{"compound": "a-Sc0.7Ga0.3O1.5 in contact with ML WS2", "method": "ML-r2SCAN with hybrid band edges", "remark": "a learned potential made the glass; this method failed a lab check", "ΔE_c (barrier for electrons) [eV]": 1.85}
{"compound": "a-Al0.8Zr0.2O1.6 in contact with ML MoTe2", "method": "ML-r2SCAN with hybrid band edges", "remark": "a learned potential made the glass; this method failed a lab check", "ΔE_c (barrier for electrons) [eV]": 1.65}
{"compound": "amorphous Ca0.5Si0.5O0.91N0.39 on 4H-SiC", "method": "ML-r2SCAN with hybrid band edges", "remark": "a learned potential made the glass; this method failed a lab check", "ΔE_c (barrier for electrons) [eV]": 1.12}
{"compound": "a-SiO2 in contact with ML MoTe2", "method": "ML-r2SCAN with hybrid band edges", "remark": "a learned potential made the glass; this method failed a lab check", "ΔE_c (barrier for electrons) [eV]": 2.51}
{"compound": "a-Ti0.9Zn0.1O1.9 in contact with 4H-SiC", "method": "ML-r2SCAN with hybrid band edges", "remark": "a learned potential made the glass; this method failed a lab check", "ΔE_c (barrier for electrons) [eV]": -0.36}
{"compound": "a-Zr0.9Nb0.1O2.05 in contact with 4H-SiC", "method": "ML-r2SCAN with hybrid band edges", "remark": "a learned potential made the glass; this method failed a lab check", "ΔE_c (barrier for electrons) [eV]": 0.10}
{"compound": "amorphous Ti0.8Si0.2O2 on monolayer WSe2", "method": "ML-r2SCAN with hybrid band edges", "remark": "a learned potential made the glass; this method failed a lab check", "ΔE_c (barrier for electrons) [eV]": -0.14}
{"compound": "amorphous Ca0.6Hf0.4O1.4 on 4H-SiC", "method": "ML-r2SCAN with hybrid band edges", "remark": "a learned potential made the glass; this method failed a lab check", "ΔE_c (barrier for electrons) [eV]": 0.06}
{"compound": "amorphous Ba0.6B0.4O1.2 on Si", "method": "ML-r2SCAN with hybrid band edges", "remark": "a learned potential made the glass; this method failed a lab check", "ΔE_c (barrier for electrons) [eV]": 1.52}
{"compound": "a-Sn2Al2O7 in contact with 4H-SiC", "method": "ML-r2SCAN with hybrid band edges", "remark": "a learned potential made the glass; this method failed a lab check", "ΔE_c (barrier for electrons) [eV]": -1.25}
{"compound": "amorphous Ti0.8Al0.2O1.9 on GaN", "method": "ML-r2SCAN with hybrid band edges", "remark": "a learned potential made the glass; this method failed a lab check", "ΔE_c (barrier for electrons) [eV]": 0.81}
{"compound": "amorphous B0.9Ta0.1O1.6 on monolayer WSe2", "method": "ML-r2SCAN with hybrid band edges", "remark": "a learned potential made the glass; this method failed a lab check", "ΔE_c (barrier for electrons) [eV]": 1.74}
{"compound": "a-Nb0.9Ge0.1O2.45 in contact with GaAs", "method": "ML-r2SCAN with hybrid band edges", "remark": "a learned potential made the glass; this method failed a lab check", "ΔE_c (barrier for electrons) [eV]": 0.58}
{"compound": "a-Al0.9Y0.1O1.5 in contact with InP", "method": "ML-r2SCAN with hybrid band edges", "remark": "a learned potential made the glass; this method failed a lab check", "ΔE_c (barrier for electrons) [eV]": 2.82}
{"compound": "a-Ti0.6Sc0.4O1.8 in contact with ML WSe2", "method": "ML-r2SCAN with hybrid band edges", "remark": "a learned potential made the glass; this method failed a lab check", "ΔE_c (barrier for electrons) [eV]": 0.28}
{"compound": "a-Al0.5Zr0.5Te1.27N0.32 in contact with GaN", "method": "ML-r2SCAN with hybrid band edges", "remark": "a learned potential made the glass; this method failed a lab check", "ΔE_c (barrier for electrons) [eV]": 0.91}
{"compound": "a-Hf0.6Al0.4O1.8 in contact with ML MoTe2", "method": "ML-r2SCAN with hybrid band edges", "remark": "a learned potential made the glass; this method failed a lab check", "ΔE_c (barrier for electrons) [eV]": 1.79}
{"compound": "a-Ca0.6Si0.4O1.4 in contact with ML MoTe2", "method": "ML-r2SCAN with hybrid band edges", "remark": "a learned potential made the glass; this method failed a lab check", "ΔE_c (barrier for electrons) [eV]": 2.88}
{"compound": "a-Ca2La2O5 in contact with GaN", "method": "ML-r2SCAN with hybrid band edges", "remark": "a learned potential made the glass; this method failed a lab check", "ΔE_c (barrier for electrons) [eV]": 1.42}
{"compound": "amorphous Al2Si2O7 on monolayer WSe2", "method": "ML-r2SCAN with hybrid band edges", "remark": "a learned potential made the glass; this method failed a lab check", "ΔE_c (barrier for electrons) [eV]": 1.73}
{"compound": "a-P0.6Hf0.4O2.3 in contact with GaN", "method": "ML-r2SCAN with hybrid band edges", "remark": "a learned potential made the glass; this method failed a lab check", "ΔE_c (barrier for electrons) [eV]": 3.71}
{"compound": "a-Sr0.7B0.3O1.45 in contact with 4H-SiC", "method": "ML-r2SCAN with hybrid band edges", "remark": "a learned potential made the glass; this method failed a lab check", "ΔE_c (barrier for electrons) [eV]": 0.12}
{"compound": "a-La0.9Sc0.1O1.5 in contact with ML WS2", "method": "ML-r2SCAN with hybrid band edges", "remark": "a learned potential made the glass; this method failed a lab check", "ΔE_c (barrier for electrons) [eV]": 3.45}
{"compound": "a-Y0.9Hf0.1O1.55 in contact with Si3Ge", "method": "ML-r2SCAN with hybrid band edges", "remark": "a learned potential made the glass; this method failed a lab check", "ΔE_c (barrier for electrons) [eV]": 1.85}
{"compound": "a-DyLaO3 in contact with 4H-SiC", "method": "ML-r2SCAN with hybrid band edges", "remark": "a learned potential made the glass; this method failed a lab check; 4f levels left out", "ΔE_c (barrier for electrons) [eV]": -0.07}
{"compound": "a-Ta0.7Zr0.3O2.35 in contact with GaP", "method": "ML-r2SCAN with hybrid band edges", "remark": "a learned potential made the glass; this method failed a lab check", "ΔE_c (barrier for electrons) [eV]": 0.76}
{"compound": "a-Nb0.7Si0.3O2.35 in contact with GaSb", "method": "ML-r2SCAN with hybrid band edges", "remark": "a learned potential made the glass; this method failed a lab check", "ΔE_c (barrier for electrons) [eV]": 0.91}
{"compound": "a-ErLaO3 in contact with 4H-SiC", "method": "ML-r2SCAN with hybrid band edges", "remark": "a learned potential made the glass; this method failed a lab check; 4f levels left out", "ΔE_c (barrier for electrons) [eV]": 0.00}
{"compound": "a-Nb0.9Ta0.1O2.5 in contact with GaN", "method": "ML-r2SCAN with hybrid band edges", "remark": "a learned potential made the glass; this method failed a lab check", "ΔE_c (barrier for electrons) [eV]": 0.78}
{"compound": "amorphous P0.7Lu0.3O2.2 on GaN", "method": "ML-r2SCAN with hybrid band edges", "remark": "a learned potential made the glass; this method failed a lab check", "ΔE_c (barrier for electrons) [eV]": 4.24}
{"compound": "a-Mg2Ta2O7 in contact with GaAs", "method": "ML-r2SCAN with hybrid band edges", "remark": "a learned potential made the glass; this method failed a lab check", "ΔE_c (barrier for electrons) [eV]": 1.76}
{"compound": "a-Ti0.9Sc0.1O1.95 in contact with ML MoSe2", "method": "ML-r2SCAN with hybrid band edges", "remark": "a learned potential made the glass; this method failed a lab check", "ΔE_c (barrier for electrons) [eV]": 0.11}